Machine-learning estimates, not calculations

Compound & Functional & Remark & Work of separation [J/m²] \\
\hline
BeS (110) (F$\bar{4}$3m)/SrCO$_3$ (101) (Pnma) junction & ML-estimated r2SCAN+rVV10 & - & 0.61 \\
ZnAs (010) (Pbca)/NaMgF$_3$ (001) (Pnma) junction & ML-estimated r2SCAN+rVV10 & - & 0.47 \\
NbGa$_3$ (001) (I4/mmm)/Sm$_2$O$_2$Se (01$\bar{1}$1) (P$\bar{3}$m1) junction & ML-estimated r2SCAN+rVV10 & this method failed a lab check: work of separation & 1.34 \\
LiOH (001) (P4/nmm)/PbS (110) (Fm$\bar{3}$m) junction & ML-estimated r2SCAN+rVV10 & - & 0.37 \\
Ti (10$\bar{1}$1) (P6$_3$/mmc)/Pd (111) (Fm$\bar{3}$m) junction & ML-estimated r2SCAN+rVV10 & - & 5.6 \\
HfSi$_2$ (010) (Cmcm)/TmTl (100) (Pm$\bar{3}$m) junction & ML-estimated r2SCAN+rVV10 & - & 3.65 \\
CrB (010) (Cmcm)/NaRhO$_2$ (10$\bar{1}$4) (R$\bar{3}$m) junction & ML-estimated r2SCAN+rVV10 & this method failed a lab check: work of separation & 2.9 \\
Co(0001) on WC-ended W2C(110) (ζ-Fe2N structure) & ML-estimated r2SCAN+rVV10 & this method has passed no lab check, and failed one on pairs that react & 4.29 \\
SiO$_2$ (10$\bar{1}$1) (P3$_2$21)/Lu$_2$Ti$_2$O$_7$ (110) (Fd$\bar{3}$m) junction & ML-estimated r2SCAN+rVV10 & - & 1.32 \\
Ni$_2$Si (101) (Pnma)/Sb$_2$TeSe$_2$ (0001) (R3m) junction & ML-estimated r2SCAN+rVV10 & this method failed a lab check: work of separation & 1.11 \\
Mo$_2$C (101) (Pbcn)/TmAu (100) (Pm$\bar{3}$m) junction & ML-estimated r2SCAN+rVV10 & - & 3.68 \\
Ir$_3$Si (101) (I4/mcm)/ZrW$_2$ (110) (Fd$\bar{3}$m) junction & ML-estimated r2SCAN+rVV10 & - & 5.66 \\
LaGa$_2$ (10$\bar{1}$2) (P6/mmm)/W (110) (Im$\bar{3}$m) junction & ML-estimated r2SCAN+rVV10 & - & 3.07 \\
LiYF$_4$ (101) covered by La (111) & ML-estimated r2SCAN+rVV10 & this method failed a lab check: a work of adhesion's change between two substrates & 0.68 \\
AuSn (10$\bar{1}$0) (P6$_3$/mmc)/Co (111) (Fm$\bar{3}$m) junction & ML-estimated r2SCAN+rVV10 & - & 2.35 \\
TaRu (111) (P4/mmm)/NbPd$_3$ (112) (I4/mmm) junction & ML-estimated r2SCAN+rVV10 & - & 4.19 \\
ScNiSb (110) (F$\bar{4}$3m)/BaBiO$_3$ (111) (C2/m) junction & ML-estimated r2SCAN+rVV10 & - & 3.01 \\
AlB$_2$ (10$\bar{1}$2) (P6/mmm)/Ti$_2$C (110) (Fd$\bar{3}$m) junction & ML-estimated r2SCAN+rVV10 & - & 4.18 \\
Pm-3m TiRu(100) on Fd-3m LiZn(100) & ML-estimated r2SCAN+rVV10 & - & 3.82 \\
Mo$_2$C (111) (Pbcn)/PdTe (10$\bar{1}$0) (P6$_3$/mmc) junction & ML-estimated r2SCAN+rVV10 & - & 2.66 \\
Tm (10$\bar{1}$1) (P6$_3$/mmc)/Hf$_2$N$_2$S (0001) (P$\bar{3}$m1) junction & ML-estimated r2SCAN+rVV10 & this method failed a lab check: work of separation & 3.1 \\
Pm-3m CuAu3(111) on P63/mmc Hf2S(0001) & ML-estimated r2SCAN+rVV10 & - & 4.11 \\
LiGa (110) (Fd$\bar{3}$m)/Ga$_4$GeO$_8$ (001) (C2/m) junction & ML-estimated r2SCAN+rVV10 & this method failed a lab check: work of separation & 1.8 \\
LaTe (100) (Fm$\bar{3}$m)/TiTc (110) (Pm$\bar{3}$m) junction & ML-estimated r2SCAN+rVV10 & - & 2.18 \\